# Learned estimates of DFT results for materials that may not exist

We ran an ML model of a learned potential on a-Ga24As23Se6S47 and found that its density is 3.53 g/cm³.
When a crystalline Hf3PdN4/a-HfSiO4 gate stack, interfacial oxygen 4.5 nm⁻² is calculated with ML-DFT (r2SCAN) (remark: a learned potential made the glass), the unrelaxed work of separation is 3.56 J/m².
When the In0.1875Al0.3125Ga0.5Sb–In0.125Al0.875As0.125Sb0.875 heterointerface, pseudomorphic on GaSb(001) is calculated with ML-HSE06 + SOC (remark: this method failed a lab check), the electron barrier from the first layer into the second is 0.19 eV.
When cubic ScN(100)/rock-salt NaI(100) is calculated with ML-r2SCAN+rVV10 (remark: this method failed a lab check), the work of separation is 0.34 J/m².